compound & space group & theory & work function φ [eV] \\
\hline
Rb₄Cu₇Se₇(100) surface & C222₁ & ML-r2SCAN+rVV10 & 3.91 \\